Machine-learning estimates for known or invented materials (not calculations):

ML-r2SCAN run on Hf2WN4 in C2/m finished: formation energy = -1.34 eV/atom
ML-HSE06 run on NH4AsS2 in P21/c finished: electronic permittivity = 4.54